Output of a DFT surrogate for materials that may not exist (not simulated directly).

ML-DFT (r2SCAN) gives amorphous Ta49Hf29As22 oxide (remark: a learned potential made the glass) a static dielectric constant of 15.
ML-DFT (r2SCAN) gives glassy (SiO2)0.601(B2O3)0.231(P2O5)0.168 (remark: a learned potential made the glass) a static dielectric constant of 4.0.